Estimates for ideal, clean interfaces

1. Ta3Al2C(100) (P4132) on a Pd(111) (Fm-3m) substrate: ML-estimated r2SCAN+rVV10 work of separation per unit area 4.8 J/m2
2. CaCd2As2(0001) (P-3m1) on a GaN(110) (F-43m) substrate: ML-estimated r2SCAN+rVV10 work of separation per unit area 0.9 J/m2
3. HfC(100) (Fm-3m) on a NbGe2(10-10) (P6222) substrate: ML-estimated r2SCAN+rVV10 work of separation per unit area 2.4 J/m2
4. P213 CoSi(111) on Fd-3m HfMo2(111): ML-estimated r2SCAN+rVV10 work of separation per unit area 4.7 J/m2
5. SrF2(110) (Fm-3m) on a NaLuS2(10-14) (R-3m) substrate: ML-estimated r2SCAN+rVV10 work of separation per unit area 0.9 J/m2
6. P-3m1 Ta2C(0001) on Pnma YScO3(100): ML-estimated r2SCAN+rVV10 (remark: this method failed a lab check: work of separation) work of separation per unit area 2.3 J/m2
7. Fe2B(101) (I4/mcm) on a PdGa(110) (P213) substrate: ML-estimated r2SCAN+rVV10 work of separation per unit area 3.2 J/m2
8. P63/mmc Hf(0001) on Pm-3m TaIr3(111): ML-estimated r2SCAN+rVV10 work of separation per unit area 5.4 J/m2
9. RhSi(100) (P213) on a NbTe4(100) (P4/mcc) substrate: ML-estimated r2SCAN+rVV10 work of separation per unit area 1 J/m2
10. LiPd(10-10) (P-6m2) on a SiO2(100) (P41212) substrate: ML-estimated r2SCAN+rVV10 (remark: this method failed a lab check: work of separation) work of separation per unit area 2.8 J/m2
11. Ac(110) (Fm-3m) on a LaRu2(110) (Fd-3m) substrate: ML-estimated r2SCAN+rVV10 work of separation per unit area 2.6 J/m2
12. HgCdO2(100) (C2/m) on a GeS(100) (Pnma) substrate: ML-estimated r2SCAN+rVV10 work of separation per unit area 0.6 J/m2
13. Fm-3m Fe3Al(100) on I4/mmm WSi2(101): ML-estimated r2SCAN+rVV10 work of separation per unit area 4.1 J/m2
14. Zr3Ge(100) (P42/n) on a Cu2ZnSnS4(100) (I-4) substrate: ML-estimated r2SCAN+rVV10 (remark: this method failed a lab check: work of separation) work of separation per unit area 3.2 J/m2
15. Fm-3m Pb(100) on P213 PtAl(100): ML-estimated r2SCAN+rVV10 work of separation per unit area 1.7 J/m2
16. B13C2(01-12) (R-3m) on a ScAl3N4(010) (Cm) [wurtzite (11-20)] substrate: ML-estimated r2SCAN+rVV10 (remark: this method failed a lab check: work of separation) work of separation per unit area 3.7 J/m2